Estimated by a model fitted to DFT

At the surrogate r²SCAN+rVV10 level, a film of I4/mcm Ta2Ni(211) on P6_3/mmc copper(II) sulfide (0001) shows a W_sep of 4.2 J/m².
At the surrogate r²SCAN+rVV10 level, a film of P6_3/mmc thulium(0001) on Fm-3m scandium dodecaboride (111) shows a W_sep of 4.9 J/m².
According to surrogate r²SCAN+rVV10, Fm-3m Fe3Al(110) on Pnnm PtGe2(110) has a W_sep of 2.5 J/m².
According to surrogate r²SCAN+rVV10, Fd-3m TiW(100) [bcc (100)] on F-43m YNiBi(100) (remark: this method failed a lab check: work of separation) has a W_sep of 2.8 J/m².
According to surrogate r²SCAN+rVV10, a film of P6_3/mmc osmium(0001) on I4/mmm Gd2BiO2(101) has a W_sep of 2.2 J/m².
At the surrogate r²SCAN+rVV10 level, a film of P6_222 niobium digermanide (10-10) on Cmc2_1 HfGeTe4(010) (remark: this method failed a lab check: work of separation) shows a W_sep of 0.9 J/m².
According to surrogate r²SCAN+rVV10, a film of Fm-3m nickel disilicide (110) on Pnma strontium metatantalate (001) (remark: this method failed a lab check: work of separation) has a W_sep of 1.2 J/m².
At the surrogate r²SCAN+rVV10 level, a film of Pnma dinickel silicide (001) on I4/mcm cobalt distannide (101) shows a W_sep of 2.5 J/m².
At the surrogate r²SCAN+rVV10 level, Fm-3m LaSe(100) on I-43m Ca4Al6O13(100) (remark: this method failed a lab check: work of separation) shows a W_sep of 1.2 J/m².
According to surrogate r²SCAN+rVV10, P4/nmm TaMoN(001) on Pnma Cr3C2(001) has a W_sep of 2.8 J/m².
At the surrogate r²SCAN+rVV10 level, a film of I4/mcm Nb5Ge3(110) on P2/c indium tantalate (010) (remark: this method failed a lab check: work of separation) shows a W_sep of 2.3 J/m².
At the surrogate r²SCAN+rVV10 level, a film of I4/mcm pentatantalum trisilicide (110) on P-3m1 dititanium oxide (0001) shows a W_sep of 5 J/m².
At the surrogate r²SCAN+rVV10 level, CuZn(110) on top of tugarinovite-structured tungsten dioxide (100) (remark: this method has passed no lab check, and failed one on pairs that react) shows a W_sep of 1.4 J/m².
According to surrogate r²SCAN+rVV10, Fm-3m Pt(110) on I-42d AgInS2(110) (remark: this method failed a lab check: work of separation) has a W_sep of 2.2 J/m².
According to surrogate r²SCAN+rVV10, a film of P6_3/mmc rhodium monotelluride (10-10) on Fm-3m lithium antimonide (110) (remark: this method failed a lab check: work of separation) has a W_sep of 0.8 J/m².
According to surrogate r²SCAN+rVV10, a film of P4/mmm PdHg(110) on P-3m1 SrMg2Bi2(10-11) (remark: this method failed a lab check: work of separation) has a W_sep of 1 J/m².
At the surrogate r²SCAN+rVV10 level, a film of Pm-3m PrHg(110) on Pm-3m MgAu(110) shows a W_sep of 1.7 J/m².
According to surrogate r²SCAN+rVV10, a film of Fm-3m hafnium dodecaboride (110) on Pm-3m TiRu(110) has a W_sep of 5.3 J/m².
At the surrogate r²SCAN+rVV10 level, a film of R-3m NaInSe2(01-12) on P-42_1m barium trisulfide (100) shows a W_sep of 0.5 J/m².
At the surrogate r²SCAN+rVV10 level, a film of Ccce AuSn4(001) on I4/mmm indium(001) shows a W_sep of 1 J/m².
At the surrogate r²SCAN+rVV10 level, a film of P4_2/mnm molybdenum dioxide (100) on Fm-3m actinium(111) shows a W_sep of 2.7 J/m².
At the surrogate r²SCAN+rVV10 level, a film of P6_222 tantalum digermanide (10-11) on P-6m2 zirconium monotelluride (10-10) shows a W_sep of 1 J/m².
According to surrogate r²SCAN+rVV10, calcium(001) on top of wurtzite-structured zinc oxide (11−20) (remark: this method failed a lab check: a work of adhesion's change between two substrates) has a W_sep of 1.8 J/m².
At the surrogate r²SCAN+rVV10 level, a film of P6_3/mmc magnesium(0001) on F-43m gallium antimonide (111)A (remark: this method failed a lab check: work of separation) shows a W_sep of 0.9 J/m².
At the surrogate r²SCAN+rVV10 level, a film of P-62m palladium silicide (0001) on P-6m2 tantalum nitride (11-20) shows a W_sep of 3.3 J/m².
At the surrogate r²SCAN+rVV10 level, a film of Fm-3m Co2MnGe(110) on Fm-3m sodium bromide (100) (remark: this method failed a lab check: work of separation) shows a W_sep of 0.6 J/m².
According to surrogate r²SCAN+rVV10, Pnma Sn2S3(101) on Fd-3m Si(110) has a W_sep of 0.9 J/m².
According to surrogate r²SCAN+rVV10, a film of P2_12_12_1 silver metasilicate (010) on Cmcm thallium iodide (010) has a W_sep of 1 J/m².
At the surrogate r²SCAN+rVV10 level, a film of Pnnm nickel diantimonide (010) on P6/mmm niobium diboride (10-11) shows a W_sep of 1.3 J/m².
At the surrogate r²SCAN+rVV10 level, Fm-3m LaMg3(111) on Fm-3m ZrN(100) shows a W_sep of 1.7 J/m².
At the surrogate r²SCAN+rVV10 level, a film of Fd-3m magnesium aluminate (110) on Pnma strontium zirconate (001) shows a W_sep of 2.7 J/m².
According to surrogate r²SCAN+rVV10, Pnma Ni2Si(100) on Pnna GeAsSe(001) (remark: this method failed a lab check: work of separation) has a W_sep of 1.2 J/m².